Estimates, from a fitted model

For each compound: ML-estimated Debye temperature [K]; ML-estimated formation enthalpy [eV/atom]; ML-estimated Young's modulus E [GPa]; ML-estimated atomic volume Ω [Å³]; ML-estimated bulk modulus K [GPa]
CaAlCu4 (space group F-43m, #216), 339, -0.23, 110, 15.43, 90
Cs2Ni3S4, 181, -0.86, 31, 24.4, 25
Ta2V3.55Si0.45, 354, -0.21, 210, 14.98, 200
Cd2.99Gd0.01Sb2, 146, -0.08, 35, 28.3, 45
As2Ba2CuMn2O2, 259, -1.52, 100, 19.13, 63
YFe4As12, 425, -0.37, 200, 16.68, 120
GdCo2As2, 314, -0.75, 150, 16.03, 90
K0.6Ba0.4, 94.5, -0.02, 5.3, 68.5, 5.3
MgPd1.25Cr0.01Ni0.99, 318, -0.38, 130, 14.38, 130
BaNdCoO4, 373, -2.73, 150, 14.08, 120
TaAlAg2, 237, -0.03, 130, 16.60, 140
Mg2WO2F6, 405, -3.14, 110, 12.07, 65
EuIr2I2N, 167, -0.59, 70, 23.2, 58
Ni4Sb9.42Sn2.58, 238, -0.21, 100, 22.8, 80
TlP, 201, 0.00, 62, 26.1, 55
CuPt13, 249, 0.01, 190, 14.86, 280
Ba2O6ScW, 466, -3.16, 220, 13.67, 160
Ge3Rh5, 324, -0.52, 190, 14.03, 200
Ba2Gd3Zn2, 152, -0.19, 32, 34.8, 23
Eu3Bi2, 161, -1.14, 52, 36.6, 36
V0.86Nb0.14, 351, -0.04, 100, 14.39, 160
Bi4In2O9, 282, -1.43, 100, 15.35, 80
SrScCuTe3, 198, -1.27, 55, 27.5, 42
Ta3Se, 279, -0.36, 220, 17.43, 170